{"compound": "Nb (niobium)", "system": "dilute Te dopant", "method": "ML-DFT (r2SCAN)", "solution enthalpy referenced to the pure solute element [eV]": -0.6}
{"compound": "ZnGa2SiP4(211) surface", "space_group": "I-42m, no. 121", "method": "ML-r2SCAN+rVV10", "γ_surf [J m-2]": 1.2}
{"compound": "K3NbO3S", "space_group": "P21/m, no. 11", "method": "ML-PBEsol+U", "low-frequency dielectric constant": 7}
{"compound": "Sc4Ni3Ru", "space_group": "P4/mmm, no. 123", "method": "ML-DFT (r2SCAN)", "bulk elastic modulus [GPa]": 124}
{"compound": "Ca15La4Mg19Ni", "space_group": "Cm", "method": "ML-DFT (r2SCAN)", "Drude plasma frequency [eV]": 1.9}
{"compound": "Y3Ni2Ga9", "space_group": "Immm, no. 71", "method": "ML-hybrid DFT (HSE06)", "predicted band gap [eV]": 0.0}
{"compound": "FeGe2 (iron digermanide)", "space_group": "P4/mmm, no. 123", "method": "ML-DFT (PBEsol)", "resistivity ρ at 300 K [uOhm cm]": 38}
{"compound": "Sr2BiSbO6", "space_group": "C2/m, no. 12", "system": "vacancy-mediated O self-diffusion, ion charge: -2, path: the easiest", "method": "ML-HSE06 on a learned potential's paths", "migration barrier E_m [eV]": 0.8}
{"compound": "PbBiCrTiO6(10-17) surface", "space_group": "R3, no. 146", "system": "from the bulk band edges", "method": "ML-hybrid DFT (HSE06)", "IP [eV]": 6.1}
{"compound": "Mg2TaMo2F19", "space_group": "C2, no. 5", "method": "ML-r2SCAN+rVV10", "hole effective mass [mₑ]": 33}
{"compound": "glassy 44.1Al2O3-30.5SiO2-14.4B2O3-11P2O5 (mol%)", "method": "ML-r2SCAN+rVV10", "remark": "a learned potential made the glass", "formation energy per atom (E_form) [eV/atom]": -2.9}
{"compound": "CsCr2F7", "space_group": "Cmmm, no. 65", "method": "ML-r2SCAN+rVV10", "bulk elastic modulus [GPa]": 67}